Estimates for ideal, clean interfaces

Calculations on Cmc21 Si2N2O(110) on Pna21 ZnSiN2(010) with ML-estimated r2SCAN+rVV10 yield a work per unit area to separate the interface into two free surfaces of 3.81 J m-2.
Calculations on Pm-3m PrCd(100) on Pm-3m FeNi3(110) with ML-estimated r2SCAN+rVV10 yield a work per unit area to separate the interface into two free surfaces of 3.7 J m-2.
Calculations on K2Pt(111) with a Ge2ON2(010) overlayer with ML-estimated r2SCAN+rVV10 yield a work per unit area to separate the interface into two free surfaces of 1.39 J m-2.
Calculations on SnF3(100) with a KZnF3(100) overlayer with ML-estimated r2SCAN+rVV10 yield a work per unit area to separate the interface into two free surfaces of 0.47 J m-2.
Calculations on NiGe(001) with a Nb5N6(10-12) overlayer with ML-estimated r2SCAN+rVV10 yield a work per unit area to separate the interface into two free surfaces of 2 J m-2.
Calculations on hexagonal MoS2(0001) with an AlSb(111)A overlayer with ML-estimated r2SCAN+rVV10 yield a work per unit area to separate the interface into two free surfaces of 0.27 J m-2.
Calculations on YSF(10-10) with a BeTe(110) overlayer with ML-estimated r2SCAN+rVV10 yield a work per unit area to separate the interface into two free surfaces of 0.73 J m-2.
With ML-estimated r2SCAN+rVV10, we obtain for Al(100) with an Ir(100) overlayer a work per unit area to separate the interface into two free surfaces of 6.62 J m-2.
Calculations on P21/m ZrS3(001) on I4/mcm Ba3SiO5(112) with ML-estimated r2SCAN+rVV10 yield a work per unit area to separate the interface into two free surfaces of 0.39 J m-2.
Calculations on MgF2(101) with a CuAlTe2(110) overlayer with ML-estimated r2SCAN+rVV10 yield a work per unit area to separate the interface into two free surfaces of 0.35 J m-2.
Calculations on Ba5Nb4O15(0001) with a NbSe2(0001) overlayer with ML-estimated r2SCAN+rVV10 (remark: this method failed a lab check: work of separation) yield a work per unit area to separate the interface into two free surfaces of 0.48 J m-2.
With ML-estimated r2SCAN+rVV10, we obtain for R-3c LaAlO3(11-20) on P21/c LaTaO4(001) a work per unit area to separate the interface into two free surfaces of 1.76 J m-2.
With ML-estimated r2SCAN+rVV10, we obtain for SrSe(100) with a W2B(001) overlayer (remark: this method failed a lab check: work of separation) a work per unit area to separate the interface into two free surfaces of 1.23 J m-2.
Calculations on CuInS2(110) with a NbAs(001) overlayer with ML-estimated r2SCAN+rVV10 (remark: this method failed a lab check: work of separation) yield a work per unit area to separate the interface into two free surfaces of 2.59 J m-2.
Calculations on the TiO2(110) (brookite structure)/Hf(0001) interface with ML-estimated r2SCAN+rVV10 (remark: this method failed a lab check: a work of adhesion's change between two substrates) yield a reversible work per unit area to separate the interface into two free surfaces of 2.91 J m-2.
With ML-estimated r2SCAN+rVV10, we obtain for Sb2Te2Se(0001) with a PtSi(101) overlayer (remark: this method failed a lab check: work of separation) a work per unit area to separate the interface into two free surfaces of 0.82 J m-2.